Calculated results with some random noise added

Q: What does approximate HSE06 give for a nearest-neighbor pair of N on the O site and an In atom occupying a Hf site in monoclinic HfO2 (P21/c)?
A: The transition level for +4/+3 relative to the VBM is 0.62 eV.